Machine-learning estimates, not calculations

{"formula": "BAs", "case": "Hf interstitial, q = 0, zinc-blende", "xc": "surrogate HSE06", "rate-limiting migration barrier [eV]": 2.63}